Task: estimate the ML-DFT-r2SCAN result for BaMg14CoSi2Hg4Ru (I-4m2).
Answer: Young's modulus of elasticity 74 GPa